# A fitted model's guesses for materials that may not exist (not calculations)

| Formula | Space group | Theory | mh* [m0] |
|---|---|---|---|
| monoclinic Al9KO14 | P2_1/c | ML-r²SCAN | 7.9 |
| monoclinic SnGe7Se8S8 | C2 | ML-r²SCAN | 2.02 |
| BaBeBr4 | Pnna | ML-r2SCAN+rVV10 | 3.12 |
| BaSrInAgO4 | Cm | ML-r²SCAN | 1.50 |
| triclinic Cr4O3F9 | P1 | ML-r2SCAN+U | 9.4 |
| orthorhombic TcTiO4 | Cmmm | ML-r²SCAN | 1.71 |
| triclinic W2Mn3Co3O16 | P1 | ML-r2SCAN+U | 9.4 |
| CsAuI2F | I4/mmm | ML-r2SCAN+rVV10 | 0.194 |
| orthorhombic HfAu2O5 | Fdd2 | ML-r2SCAN+rVV10 | 2.82 |
| monoclinic Co4BaF12 | C2/m | ML-r2SCAN+U+rVV10 | 19.7 |
| rhombohedral TiLiIO6 | R-3 | ML-r2SCAN+rVV10 | 4.7 |
| Zn3O(OH)4 | P-3m1 | ML-r2SCAN+rVV10 | 2.33 |
| trigonal SnYRbCl6 | P312 | ML-r2SCAN+rVV10 | 11.1 |
| monoclinic Rb3Fr2HS4 | P2_1/c | ML-r2SCAN+rVV10 | 6.4 |
| TmScRh2Te2 | P-4m2 | ML-r2SCAN+rVV10 | 0.319 |
| Sc2N2S3 | P-1 | ML-r2SCAN+rVV10 | 1.08 |
| orthorhombic MnCuRb2O4 | Fddd | ML-r2SCAN+rVV10 | 5.6 |
| rhombohedral In2MnTeO6 | R3 | ML-r2SCAN+U | 5.0 |
| trigonal RbScS2O8 | P-3 | ML-r²SCAN | 7.6 |
| Tl2PbReI8 | P1 | ML-r2SCAN+rVV10 | 1.69 |
| trigonal PdZn2Tl3F9 | P-3m1 | ML-r2SCAN+U | 2.18 |
| Cs6SiGe2As2N4 | Amm2 | ML-r2SCAN+rVV10 | 1.62 |
| triclinic AlNa2K3Ge2S8 | P1 | ML-r²SCAN | 3.9 |
| monoclinic Ba2OClF | C2/m | ML-r2SCAN+rVV10 | 11.2 |